SnCl2·2H2O in P21/c; ML-r2SCAN; ion-clamped dielectric constant (r²SCAN): 3.23